# Learned estimates of DFT results for real and hypothetical materials (not first-principles results)

[ML-r2SCAN+rVV10] CsK₃ScCd₂Br₅Cl₆ (P3̄1c): hole mass = 7.3 m₀
[ML-r2SCAN+U] LaMgCrSnO6 (Pc): hole mass = 5.8 m₀
[ML-r2SCAN+rVV10] WO(SO₄)₂ (P1̄): hole mass = 15.1 m₀
[ML-r2SCAN+rVV10] O₂₀H₁₄BN (P2₁): hole mass = 38 m₀